A fitted model's guesses for materials that may not exist (not calculations)

Q: What does ML-r2SCAN+rVV10 give for a P6/mmm LaCu2(10-11)/P-3m1 SrMg2Sb2(10-11) junction (remark: this method failed a lab check)?
A: The work of separation is 1.12 J/m².